According to ML-RPBE, a (001)-oriented surface of indium tantalum telluride (InTaTe₄) (P2/m) has an adsorption energy of Cl by RPBE of 0.34 eV.

At the ML-RPBE level, the (210) surface of ZrNbAs (Pnma) shows an adsorption energy of OH by RPBE of -1.75 eV.

At the ML model of the study of adsorption in HSE06+D4 (starting from r²SCAN's structures) level, a (001)-oriented BiMoO₄Br surface (C2/m) shows an adsorption energy of H2O by HSE06+D4 of -0.77 eV.

At the ML model of the study of adsorption in HSE06 (starting from r²SCAN's structures) level, a (001)-oriented intermetallic La₅CuZn₄ surface (P4/mmm) shows an adsorption energy of H by HSE06 of -0.60 eV.

At the ML-RPBE level, a (010)-oriented intermetallic Ti₄AuIn surface (Cmmm) shows an adsorption energy of CO by RPBE of -2.64 eV.

At the ML-RPBE level, the (100) surface of CaGa (Cmcm) shows an adsorption energy of N by RPBE of -0.70 eV.

At the ML model of the study of adsorption in HSE06+D4 (starting from r²SCAN+rVV10's structures) level, the (001) surface of LaMgTa2 (Pmma) shows an adsorption energy of H by HSE06+D4 of -0.63 eV.

At the ML-RPBE level, a (110)-oriented intermetallic Rh₂Pt surface (Immm) shows an adsorption energy of H by RPBE of -0.38 eV.

At the ML-r²SCAN level, a (100)-oriented surface of iridium vanadium oxide (IrV₃O₉) (C2/c) shows an adsorption energy of O by r2SCAN of 1.73 eV.

According to an ML model of the study of adsorption in HSE06 (starting from r²SCAN's structures), the (101) surface of Nb5Ga4 (I4/mmm) has an adsorption energy of O by HSE06 of -2.26 eV.

According to an ML model of the study of adsorption in HSE06+D4 (starting from r²SCAN's structures), the (010) surface of BiPaO4 (Pnna) has an adsorption energy of OH by HSE06+D4 of 2.05 eV.

According to ML-r²SCAN, a (011̄2)-oriented surface of calcium zirconium tantalum nitride (Ca₃ZrTa₃N₈) (R3̄m) has an adsorption energy of H by r2SCAN of -0.53 eV.

At the ML-RPBE level, the (110) surface of Ba2CaIr (Immm) shows an adsorption energy of O by RPBE of -1.76 eV.

According to an ML model of the study of adsorption in HSE06 (starting from r²SCAN's structures), the (012) surface of Bi3InO6 (Pcca) has an adsorption energy of OH by HSE06 of 1.52 eV.

At the ML model of the study of adsorption in HSE06 (starting from r²SCAN's structures) level, the (101) surface of TiVPt6 (P4/mmm) shows an adsorption energy of CO by HSE06 of -1.64 eV.

According to an ML model of the study of adsorption in HSE06+D4 (starting from r²SCAN's structures), a (101̄)-oriented surface of titanium chromium vanadium arsenide (TiCr₂V₂As₄) (C2/m) has an adsorption energy of O by HSE06+D4 of -0.48 eV.

According to ML-r²SCAN, a (0001)-oriented surface of rubidium rhenium phosphide (Rb₆ReP₄) (R3m) has an adsorption energy of F by r2SCAN of -2.32 eV.

According to ML-RPBE, a (101̄)-oriented cadmium zirconate surface (P1̄) has an adsorption energy of Cl by RPBE of 0.59 eV.

At the ML model of the study of adsorption in HSE06+D4 (starting from r²SCAN+rVV10's structures) level, a (101̄2)-oriented surface of magnesium cobalt arsenide (MgCo₆As₄) (P6̄m2) shows an adsorption energy of H by HSE06+D4 of -0.99 eV.

At the ML model of the study of adsorption in HSE06+D4 (starting from r²SCAN+rVV10's structures) level, a (103)-oriented surface of barium gold arsenide (BaAu₂As₂) (I4/mmm) shows an adsorption energy of O by HSE06+D4 of 0.41 eV.

According to ML-RPBE, the (010) surface of Ni34Mg12N11 (Cmmm) has an adsorption energy of OH by RPBE of -0.55 eV.

At the ML-RPBE level, a (104)-oriented intermetallic La₈Zn surface (I4/mmm) shows an adsorption energy of CO by RPBE of -2.11 eV.

According to ML-RPBE, a (001)-oriented surface of titanium palladium silicide (TiPd₂Si₂) (I4/mmm) has an adsorption energy of C by RPBE of 2.47 eV.

At the ML model of the study of adsorption in HSE06+D4 (starting from r²SCAN's structures) level, a (110)-oriented intermetallic FeIn₄Al surface (I4/mcm) shows an adsorption energy of OH by HSE06+D4 of -0.73 eV.